Rough figures, taken from calculations and perturbed at random

Formula  Space group  System  Theory  Remark  Result
zincblende zinc(II) selenide  -  vacancy-assisted diffusion of substitutional S on Se sites, q = +2  approximate r²SCAN  -  migration barrier (in all three dimensions) 1.97 eV
rocksalt magnesia  -  (V_Mg + V_O) complex  approximate HSE  -  transition level above valence band (-1/-2) 5.37 eV
m-hafnia  -  (Ba_Hf + Mg_Hf) complex  approximate HSE  the host may rearrange around Ba_Hf–Mg_Hf(-2); the host may rearrange around Ba_Hf(0)  binding energy (positive if they attract) (Ba_Hf(0) + Mg_Hf(-2) → Ba_Hf–Mg_Hf(-2)) 1.88 eV
InGaZnO4  P2/m  Sn on In's site next to a vacancy of Ga, an ordered alloy  approximate HSE  v_Ga(-2) can rearrange into a lower defect; v_Ga can rearrange into a lower defect  binding energy (positive if they attract) (Sn_In(+1) + v_Ga(-2) → Sn_In–v_Ga(-1)) 0.58 eV
rhombohedral LAO  -  interstitial H diffusion, q = +1  approximate HSE  -  migration barrier (in all three dimensions) 0.6 eV
wurtzite GaN  P63mc  F on N's site next to Mg on Ga's site  approximate HSE  -  binding energy (positive if they attract) (F_N(0) + Mg_Ga(-1) → F_N–Mg_Ga(-1)) 0.84 eV
sapphire (aluminum oxide)  -  (Ge_Al + Oᵢ) complex  approximate HSE  -  binding energy (positive if they attract) (Ge_Al(+1) + O_i(-2) → Ge_Al–O_i(-1)) 0.92 eV
m-zirconium dioxide  -  (Ge_Zr + Ta_Zr) complex  approximate HSE  -  binding energy (positive if they attract) (Fermi level at the host's own trapped hole's level) 0.23 eV
hexagonal lanthana  -  interstitial Mg diffusion, q = +2  approximate r²SCAN  The lowest form's or the saddle's largest moves, in the smaller cell and then in HSE06, add up to over 0.8 Å, so HSE06's value is less sure  migration barrier (within the (0 0 1) plane) 0.68 eV
β-gallium(III) oxide  C2/m, No. 12  (Hᵢ + Oᵢ) complex  approximate HSE  -  transition level above valence band (+2/+1) 0.65 eV
4H-silicon carbide  -  interstitial La diffusion, q = +3  approximate HSE  -  migration barrier (within the (0 0 1) plane) 2.35 eV
bixbyite indium(III) oxide  -  (Mg_In + V_In) complex  approximate HSE  Mg_In–v_In(-4) may not be converged  binding energy (positive if they attract) (Fermi level at the conduction band's bottom) -1.49 eV
beta-silicon nitride  -  (Hᵢ + Oᵢ) complex  approximate HSE  -  binding energy (positive if they attract) (between neutral defects) 3.7 eV
zircon-type ZrSiO₄  -  interstitial Ar diffusion, q = 0  approximate HSE  In r2SCAN a form with the displaced host atom further from the guest, or the host further rearranged, lies up to 0.2 eV below the lowest compact form  migration barrier (along [0 0 1]) 0.22 eV
cubic Sc2O3  Ia-3  N on O's site next to N on O's site  approximate HSE  -  binding energy (positive if they attract) (N_O(-1) + N_O(-1) → N_O–N_O(-2)) 0.24 eV
diamond cubic Si  Fd-3m  Ge on Si's site next to Te on Si's site  approximate HSE  -  binding energy (positive if they attract) (Ge_Si(0) + Te_Si(0) → Ge_Si–Te_Si(0)) 0 eV
rutile stannic oxide  P4₂/mnm, No. 136  (N_O + Sb_Sn) complex  approximate HSE  N_O–Sb_Sn(+6) may not be converged; the host may rearrange around N_O–Sb_Sn(+6); N_O(+5) can rearrange into a lower defect; N_O(+5) may not be converged; the host may rearrange around N_O(+5)  binding energy (positive if they attract) (N_O(+5) + Sb_Sn(+1) → N_O–Sb_Sn(+6)) -0.01 eV
zincblende cadmium telluride  -  (In_Cd + Hᵢ) complex  approximate HSE  -  binding energy (positive if they attract) (In_Cd(+1) + H_i(-1) → In_Cd–H_i(0)) 0.54 eV
2H-aluminum nitride  -  (Ga_Al + S_N) complex  approximate HSE  -  binding energy (positive if they attract) (Ga_Al(0) + S_N(0) → Ga_Al–S_N(0)) 0.38 eV
h-BN  P63/mmc  Mg on B's site next to a vacancy of B  approximate HSE  Mg_B–v_B(+1) can rearrange into a lower defect; Mg_B–v_B can rearrange into a lower defect; v_B can rearrange into a lower defect  binding energy (positive if they attract) (Mg_B(+1) + v_B(0) → Mg_B–v_B(+1)) 3.15 eV
fluorite calcium fluoride  -  (V_Ca + Fᵢ) complex  approximate HSE  the host may rearrange around v_Ca–F_i(+1)  transition level above valence band (+1/0) 1.21 eV
YF3  Pnma  Ar migration by the interstitial mechanism, orthorhombic, charge 0  approximate HSE  In r2SCAN another form that isn't compact lies up to 0.2 eV below the one that the barrier counts from  migration barrier (along [0 1 0]) 0.3 eV
SiO2  P3221  B migration by the interstitial mechanism, α-quartz, charge +3  approximate r²SCAN  -  migration barrier (along [0 0 1]) 0.9 eV
zinc-blende GaAs  F-43m  Si on Ga's site next to interstitial H  approximate HSE  -  transition level above valence band (+2/0) 0.08 eV